Crystal, Symmetry, Functional, Index of refraction (n)
rhombohedral MgAl2GeAs4, #148, "ML-r2SCANh, of the electrons alone, at long wavelengths", 3.0
Be15CrO16, P-4m2, "ML-PBEsol+U, on the structure from r2SCAN+U, of the electrons alone, at long wavelengths", 1.8
Sr2YSbO6, P21/c, ML-HSE06, 1.9
orthorhombic U2SeO7, #31, ML-HSE06, 2.0
triclinic Lu3(P2O7)2, #2, ML-HSE06, 1.7
hexagonal Na2LiAs, #194, ML-HSE06, 2.5
trigonal Ba3Se2S, #164, ML-r2SCAN and r2SCAN+rVV10, 2.2
orthorhombic In3AsS3, #31, ML-HSE06, 2.5